Surrogate-model predictions

| formula | space group | system | functional | migration barrier [eV] |
|---|---|---|---|---|
| TiO2 | P42/mnm | H migration by the interstitial mechanism, rutile, charge -1 | surrogate r2SCAN | 0.69 |
| SiC | F-43m, no. 216 | Vac_C-mediated N_C diffusion, 3C, neutral charge state | ML-predicted r2SCAN | 3.88 |
| HfO2 | Pca21, no. 29 | Vac_O-mediated P_O diffusion, polar orthorhombic, 3+ charge state | ML-predicted HSE06 | 1.71 |
| MgO | Fm-3m | Cl migration by the interstitial mechanism, rock-salt, charge -1 | ML-r2SCAN | 1.44 |
| ZnSe | F-43m | As migration by the vacancy mechanism, zinc-blende, on Se's site, paired with a vacancy of Se, charge -1 | ML-predicted HSE06 | 2.39 |
| LaAlO3 | R-3c, no. 167 | migration of the strontium interstitial, rhombohedral, 2+ charge state | ML-predicted r2SCAN | 1.63 |
| Y2O3 | Ia-3 | I migration by the interstitial mechanism, bixbyite, charge -1 | estimated HSE06 | 1.43 |
| ZnTe | - | migration of the germanium interstitial, neutral charge state | estimated HSE06 | 0.59 |